| Formula | Space group | Functional | Modulus of elasticity in shear [GPa] |
|---|---|---|---|
| orthorhombic Mg2Ir2In | No. 71 | ML-r2SCAN | 43.6 |